monoclinic MgHgSb₂O₇ [C2/c]
functional: ML-r²SCAN
vib. free energy (298 K): 41 meV atom⁻¹

monoclinic RaCaNiO₃ [C2/m]
functional: ML-r²SCAN
vib. free energy (298 K): 10 meV atom⁻¹